# Output of a DFT surrogate for known or invented materials (not first-principles results)

Calculations on Fm-3m Cu(111) on Fm-3m MgO(100), fit 2 with ML-r²SCAN+rVV10 with HSE06 band edges (remark: this method failed a lab check) yield a φ_Bn of 3.6 eV.
With ML-r²SCAN+rVV10 with HSE06 band edges, we obtain for P63/mmc Ta4AlC3(0001) on P63/mmc CaIn2P2(10-10) (remark: this method failed a lab check) a φ_Bn of 1.4 eV.
With ML-r²SCAN+rVV10 with HSE06 band edges, we obtain for tetragonal SrNb4O6 (001) on top of orthorhombic Ta3N5 (001) (remark: this method failed a lab check) a φ_Bn of 0.3 eV.
With ML-r²SCAN+rVV10 with HSE06 band edges, we obtain for hexagonal Hf5Al3N (10-10) on top of orthorhombic Sc2Se3 (001) (remark: this method failed a lab check) a φ_Bn of 0.1 eV.
With ML-r²SCAN+rVV10 with HSE06 band edges, we obtain for fcc Rh (100) on top of tetragonal AgYTe2 (100) (remark: this method failed a lab check) a φ_Bn of 1.1 eV.
Calculations on cubic TiN (100) on top of cubic SrTe (100) with ML-r²SCAN+rVV10 with HSE06 band edges (remark: this method failed a lab check) yield a φ_Bn of 0.4 eV.
With ML-r²SCAN+rVV10 with HSE06 band edges, we obtain for C15 NdMg2 (111) on top of orthorhombic Rb2Se3 (110) (remark: this method failed a lab check; 4f levels left out) a φ_Bn of 0.6 eV.
Calculations on I4/mcm Ta5Ge3(110) on P43212 Cu2S(100) with ML-r²SCAN+rVV10 with HSE06 band edges (remark: this method failed a lab check) yield a φ_Bn of 0.7 eV.
Calculations on MAX-phase Ti2AlN (0001) on top of orthorhombic CaCl2 (100), fit 4 with ML-r²SCAN+rVV10 with HSE06 band edges (remark: this method failed a lab check) yield a φ_Bn of 2.2 eV.
Calculations on fcc Cu (110) on top of chalcopyrite AgGaTe2 (101) with ML-r²SCAN+rVV10 with HSE06 band edges (remark: this method failed a lab check) yield a φ_Bn of 0.5 eV.
Calculations on Pnnm Ti2Se(100) on R-3m CdCl2(0001), fit 2 with ML-r²SCAN+rVV10 with HSE06 band edges (remark: this method failed a lab check) yield a φ_Bn of 0.3 eV.
Calculations on P4/mmm Ba2Nb5O9(001) on P-4m2 AlGaAs2(001) [zincblende (100)] with ML-r²SCAN+rVV10 with HSE06 band edges (remark: this method failed a lab check) yield a φ_Bn of 0.7 eV.
Calculations on P63/mmc Ru(0001) on F-43m BeS(100) with ML-r²SCAN+rVV10 with HSE06 band edges (remark: this method failed a lab check) yield a φ_Bn of 1.9 eV.
Calculations on tetragonal Ta2Si (101) on top of monoclinic TiS3 (10-1) with ML-r²SCAN+rVV10 with HSE06 band edges (remark: this method failed a lab check) yield a φ_Bn of 0.3 eV.
Calculations on orthorhombic Nb2C (100) on top of zircon-type NbBO4 (110) with ML-r²SCAN+rVV10 with HSE06 band edges (remark: this method failed a lab check) yield a φ_Bn of 0.5 eV.
With ML-r²SCAN+rVV10 with HSE06 band edges, we obtain for bcc Ta (100) on top of trigonal Sm2O2S (0001) (remark: this method failed a lab check; 4f levels left out) a φ_Bn of 0.7 eV.
With ML-r²SCAN+rVV10 with HSE06 band edges, we obtain for fcc Al (110) on top of rhombohedral BaSnF6 (01-12) (remark: this method failed a lab check) a φ_Bn of 0.6 eV.
With ML-r²SCAN+rVV10 with HSE06 band edges, we obtain for I41md TaP(001) on P42/mnm SnO2(101) (remark: this method failed a lab check) a φ_Bn of -0.3 eV.
Calculations on hexagonal NbN (10-11) on top of perovskite GdGaO3 (001) with ML-r²SCAN+rVV10 with HSE06 band edges (remark: this method failed a lab check; 4f levels left out) yield a φ_Bn of 1.9 eV.
With ML-r²SCAN+rVV10 with HSE06 band edges, we obtain for orthorhombic Y3Ge5 (011) on top of orthorhombic Bi2GeO5 (110) (remark: this method failed a lab check) a φ_Bn of 0.4 eV.
Calculations on tetragonal FePt (101) on top of rhombohedral Ga2O3 (0001) with ML-r²SCAN+rVV10 with HSE06 band edges (remark: this method failed a lab check) yield a φ_Bn of 1.4 eV.
Calculations on bcc W (110) on top of orthorhombic AlGaN2 (100) [wurtzite (11-20)] with ML-r²SCAN+rVV10 with HSE06 band edges (remark: this method failed a lab check) yield a φ_Bn of 1.6 eV.
Calculations on bcc Cs (110) on top of cubic ZnSe (110) with ML-r²SCAN+rVV10 with HSE06 band edges (remark: this method failed a lab check) yield a φ_Bn of 0.1 eV.
Calculations on cubic CoSi (100) on top of orthorhombic SrGd2O4 (001) with ML-r²SCAN+rVV10 with HSE06 band edges (remark: this method failed a lab check; 4f levels left out) yield a φ_Bn of 1.9 eV.